These calculated values have been blurred a little, so none is exact.

The short answer is that the approximate HSE06 hybrid DFT pair binding energy for neutral pair from neutral constituents (isolated defects minus complex) for As on Ga's site next to Te on As's site in zinc-blende GaAs (F-43m) is 0.3 eV.
Our approximate HSE06 hybrid DFT estimate of the pair binding energy for neutral pair from neutral constituents (isolated defects minus complex) for a defect pair of fluorine on the oxygen site and an interstitial hydrogen atom in low quartz (SiO2) (remark: the host may rearrange around F_O(0)) is 4.41 eV.
With exchange and correlation described by approximate HSE06 hybrid DFT, the pair binding energy for neutral pair from neutral constituents (isolated defects minus complex) for Si on Ga's site next to a vacancy of P in zinc-blende GaP (F-43m) (remark: Si_Ga–v_P can rearrange into a lower defect; v_P can rearrange into a lower defect) is 1.32 eV.
The approximate HSE06 hybrid DFT number for the pair binding energy for neutral pair from neutral constituents (isolated defects minus complex) of a defect pair of fluorine on the oxygen site and gallium on the aluminum site in theta-Al2O3 is 0.83 eV.
Approximate HSE06 hybrid DFT | C on Ge's site next to interstitial Li in diamond-cubic Ge (Fd-3m) | pair binding energy for neutral pair from neutral constituents (isolated defects minus complex) | about -0.03 eV
The approximate HSE06 hybrid DFT number for the pair binding energy for neutral pair from neutral constituents (isolated defects minus complex) of a defect pair of aluminum on the germanium site and arsenic on the germanium site in rutile GeO2 is about 3.99 eV.
If approximate HSE06 hybrid DFT is used for a defect pair of a vacant oxygen site and an interstitial hydrogen atom in cubic Sc2O3 (remark: the atom fills the vacancy), the resulting pair binding energy for neutral pair from neutral constituents (isolated defects minus complex) is about 2.75 eV.
Using approximate HSE06 hybrid DFT, we find that the pair binding energy for neutral pair from neutral constituents (isolated defects minus complex) for Ge on C's site next to N on C's site in C (Fd-3m) is 1.5 eV.
